Estimates from a network trained on simulations (not calculations)

Crystal, Space group, Case, Method, Result
IrZnNaF₆, #163, -, ML-r2SCAN, mass-specific isochoric heat capacity at 298 K 0.492 J/g·K
Pd₃Sn₂₄Co₁₅ZnAl, #47, -, ML-r2SCAN, interband contribution to ε2 at 0.5 eV 42.5
SrLa3Co, P63/mmc, -, ML-r2SCAN, figure of merit ρλ along the optimal transport axis 20.8 ×10⁻¹⁶ Ω m²
NbBaYb₂O₆, #1, -, ML-HSE06, predicted Eg (with SOC) 1.14 eV
Y3MnAlS7, P63, -, ML-r2SCAN shifted to the HSE06 gap, refractive index for 589 nm light polarised normal to the c axis 2.59
Si0.9375Ge0.0625/Al0.75Ga0.25As0.375P0.625 on Ge(001), -, -, ML-HSE06 + SOC, predicted Eg(Si₀.₉₃₇₅Ge₀.₀₆₂₅) 0.545 eV
Mg₃Au₂NiSc₃, #189, -, ML-r2SCAN, solar-weighted absorptance of an optically thick sample 35.2 %
VSr₃O₅, #54, -, ML-r2SCAN+U shifted to the HSE06 gap, refractive index n (λ = 589 nm) 1.92
V₂InO₅, #15, at T = 300 K, ML-r2SCAN+U, median lifetime of the phonons responsible for heat conduction 3.66 ps
TaAg₃Te₄, #215, -, ML-HSE06, predicted smallest direct gap including spin–orbit coupling (SOC) 2.33 eV
Sc₅La₅Sb, #187, -, ML-r2SCAN, reflectivity (633 nm) 62.0 %
Zr4Ti12Mn3Re, C2/m, -, ML-r2SCAN, elastic stiffness C11 181 GPa
RuY₃, #62, -, ML-r2SCAN, elastic stiffness C66 30.1 GPa
Mg2CoTi3(NO4)6, P1, -, ML-r2SCAN+U shifted to the HSE06 gap, refractive index n (λ = 589 nm) 1.83
PdBi₂F₈, #12, -, ML-r2SCAN+U+rVV10, vibrational contribution to the free energy at 50 K 41.2 meV per atom
S6As2B, P-62m, -, ML-r2SCAN, first (lowest) plasmon energy 4.1 eV
Ir₉Mo₂Hf, #123, -, ML-r2SCAN, interband contribution to ε2 at 1.25 eV 47.4
AgZr7O16, P1, -, ML-r2SCAN, ionic dielectric constant 22.1
Zn₃Au₂NiMg₃, #189, -, ML-r2SCAN, elastic stiffness C12 76 GPa
Pm-3m RbHgF3(110) on Cmce LaOS(201), -, -, ML-r2SCAN+rVV10, minimum distance across the interface d_min 2.17 angstrom
Co₃Mn, #221, "V(Mn)⁰, Mn-rich regime", ML-r2SCAN, energy of formation with atoms fixed at their unrelaxed positions 2.57 eV
PtCu₂Ho₂Ra₃O₁₀, #12, -, ML-r2SCAN, K/μ 2.12
(100) Mg₂Si₂As₃N surface, #5, -, ML-r2SCAN, predicted surface band gap 0.73 eV
HfGe₃Pt₂O₁₂, #164, -, ML-r2SCAN, bulk modulus 217 GPa